Estimated by a model fitted to DFT

| crystal | method | remark | separation work [J/m²] |
|---|---|---|---|
| Mo (100) deposited on CoB (110) | surrogate r2SCAN+rVV10 | - | 5.4 |
| Pd (111) deposited on RbAgO (101) | surrogate r2SCAN+rVV10 | this method failed a lab check: work of separation | 0.9 |
| Hf (10-11) deposited on CoSi2 (111) | surrogate r2SCAN+rVV10 | - | 4 |
| NiGe (101) deposited on Hf5Ge3 (10-11) | surrogate r2SCAN+rVV10 | - | 3.4 |